Approximate values: calculated results with some random noise added.

If approximate DFT-r2SCAN is used for N in place of As or P at the interface of In0.5Ga0.5P on GaAs(001) (0.78×10¹⁴ per cm²), the resulting energy of segregation to the interface from within In₀.₅Ga₀.₅P is about -0.01 eV.
The approximate DFT-r2SCAN result for the energy of segregation to the interface from within Si₀.₇₅Ge₀.₂₅ of Sb substituting for Ge or Si at the Si/Si₀.₇₅Ge₀.₂₅(001) interface (1.66 × 10¹⁴ atoms per square centimeter) (remark: the alloy is an ordered stand-in) is -0.1 eV.
Q: What is the approximate DFT-r2SCAN interfacial segregation energy (Si bulk reference) for an interstitial Cl atom at the Si₀.₇₅Ge₀.₂₅-on-Si(001) interface (0.84 × 10¹⁴ atoms per square centimeter) (remark: the alloy is an ordered stand-in)? A: -0.09 eV.
At the approximate DFT-r2SCAN level, the energy of segregation to the interface from within Al₀.₂₅Ga₀.₇₅As for interstitial Cu at the Al₀.₂₅Ga₀.₇₅As/GaAs(001) interface (0.78 × 10¹⁴ atoms per square centimeter) is about 0.1 eV.
The table lists the approximate DFT-r2SCAN interfacial segregation energy (Ge bulk reference) for substitutional Al on Ge or Si sites at the Ge/Si(111) interface (1.95 × 10¹⁴ atoms per square centimeter) as about 0.05 eV.
Using approximate DFT-r2SCAN, we find that the energy of segregation to the interface from within Si₀.₅Ge₀.₅ for an interstitial F atom at the Si₀.₅Ge₀.₅-on-Ge(001) interface (1.55 × 10¹⁴ atoms per square centimeter) (remark: the alloy is an ordered stand-in) is -0.16 eV.
In approximate DFT-HSE06, the energy of segregation to the interface from within In₀.₅Ga₀.₅P associated with B replacing Al, Ga or In at the interface of In₀.₅Al₀.₅P grown on (001) In₀.₅Ga₀.₅P (1.55 × 10¹⁴ atoms per square centimeter) is about -0.03 eV.
What does approximate DFT-r2SCAN give for the interfacial segregation energy (Ge bulk reference) of substitutional Mg on Ge or Si sites at the Ge/Si(111) interface (1.95 × 10¹⁴ atoms per square centimeter)? about 0.04 eV.
In this work, the energy of segregation to the interface from within GaAs for an interstitial Li atom at the GaAs-on-Ge(110) interface (1.46 × 10¹⁴ atoms per square centimeter) at the approximate DFT-HSE06 level is -0.1 eV.
This section concerns the Al₀.₂₅Ga₀.₇₅As/GaAs(001) heterojunction with an interfacial Bi_As defect (0.78 × 10¹⁴ atoms per square centimeter), whose energy of segregation to the interface from within Al₀.₂₅Ga₀.₇₅As in approximate DFT-r2SCAN is -0.11 eV.
For Sc_Ga or Sc_In at the In₀.₅Ga₀.₅P/GaAs(001) interface (1.56 × 10¹⁴ atoms per square centimeter), the energy of segregation to the interface from within GaAs at the approximate DFT-HSE06 level of theory is -0.38 eV.
We consider Be_Al or Be_Ga at the Al₀.₂₅Ga₀.₇₅N/GaN(0001) interface (2.85 × 10¹⁴ atoms per square centimeter), for which the approximate DFT-r2SCAN energy of segregation to the interface from within GaN is about 0.02 eV.
The table lists the approximate DFT-r2SCAN energy of segregation to the interface from within GaN for the AlN/GaN(0001) heterojunction with an interfacial Se_N defect (2.85 × 10¹⁴ atoms per square centimeter) as about 0.0 eV.
Note that the approximate DFT-r2SCAN interfacial segregation energy (Si bulk reference) for C_Ge or C_Si at the Si₀.₅Ge₀.₅/Si(001) interface (1.69 × 10¹⁴ atoms per square centimeter) (remark: the alloy is an ordered stand-in) is -0.05 eV.
Question: For the In₀.₂₅Ga₀.₇₅As/GaAs(001) heterojunction with an interfacial Bi_As defect (1.56 × 10¹⁴ atoms per square centimeter), what is the energy of segregation to the interface from within In₀.₂₅Ga₀.₇₅As in approximate DFT-HSE06? Answer: -0.04 eV.
Applied to the AlN/GaN(0001) heterojunction with an interfacial Sb_N defect (2.85 × 10¹⁴ atoms per square centimeter), approximate DFT-r2SCAN gives the energy of segregation to the interface from within GaN as about 0.00 eV.
Approximate DFT-r2SCAN predicts the interfacial segregation energy (Si bulk reference) for H as an interstitial at the interface of Ge on Si(110) (1.59×10¹⁴ per cm²) to be 0.06 eV.
Estimated energy of segregation to the interface from within Al₀.₂₅Ga₀.₇₅As for the Al₀.₂₅Ga₀.₇₅As/GaAs(001) heterojunction with an interfacial Bi_As defect (1.56 × 10¹⁴ atoms per square centimeter) (approximate DFT-HSE06): -0.11 eV.
